According to ML-r2SCAN, PtLi$_{2}$Na$_{2}$O$_{4}$ (space group C2/m) has a m$_{e}$* of 1.79 m_0.
At the ML-r²SCAN+rVV10 with HSE06 band edges level, Nb$_{2}$O$_{5}$(100) with an Ir(111) overlayer shows a Schottky barrier Φ$_{n}$ of 0.80 eV.
According to ML-r²SCAN+U, ordered Al$_{0.5}$Ga$_{0.5}$VC$_{2}$O$_{6}$ (space group P2$_{1}$) has a bulk modulus of 118 GPa.
At the ML-r²SCAN+rVV10 with HSE06 band edges level, Nb$_{2}$O$_{5}$(100) with a Mg(0001) overlayer shows a Schottky barrier Φ$_{n}$ of 0.29 eV.
According to ML-r2SCAN, a dilute Pd solute in Re (space group P63/mmc) has a solution enthalpy referenced to the pure solute element of 0.30 eV.
At the ML-r²SCAN+rVV10 level, amorphous Hf68N32 oxide (remark: a learned potential made the glass) shows a tensile modulus of 121 GPa.
At the ML-r2SCAN level, RbHC$_{4}$O$_{4}$Cl$_{2}$ (space group P1) shows a m$_{e}$* of 5.3 m_0.
According to ML-r²SCAN+rVV10 on a learned potential's paths, F migration by the interstitial mechanism in Sr5As3F (space group I4/mcm) (charge: -1, path: the easiest) has a diffusion barrier of 0.60 eV.
At the ML-PBEsol + spin-orbit coupling level, ZrSbAs (space group P4/nmm) shows an electron-phonon resistivity at 300 K of 29.6 μΩ·cm.
According to ML-r²SCAN+rVV10, the (20-21) surface of TiSb (space group P63/mmc) has an E$_{vac}$ − E$_{F}$ of 4.31 eV.
At the ML-r2SCAN level, BaAgRhF6 (space group P312) (at 300 K) shows a lattice thermal conductivity κ$_{pure}$ of isotopically pure material of 1.09 W/m-K.
According to ML-r²SCAN+rVV10, Re(0001) on Sc-ended ScB2(11−21) (aluminium diboride structure) (remark: this method failed a lab check) has a W$_{sep}$ of 2.99 J m⁻².
At the ML model of a learned potential level, melt-quenched amorphous Ga$_{16}$Ge$_{29}$As$_{6}$Se$_{49}$ shows a density ρ of 4.70 g/cm3.
According to ML-r²SCAN+rVV10 with HSE06 band edges, the Se$_{\mathrm{i}}$ defect in Rb$_{3}$K$_{3}$BSe$_{5}$S$_{2}$ (space group P$\bar{6}$2m) (remark: further charges may be stable) has an ε(+1/0) − E$_{v}$ of 0.27 eV.
At the ML-HSE06 level, the I$_{\mathrm{O}}$ defect in yttrium orthovanadate (YVO$_{4}$) (space group I4$_{1}$/amd) (remark: further charges may be stable) shows an ε(+1/0) − E$_{v}$ of 3.09 eV.
According to ML-r²SCAN+rVV10, amorphous Si80C11B9 at 2.531 g/cm³ (remark: a learned potential made the glass) has a tensile modulus of 145 GPa.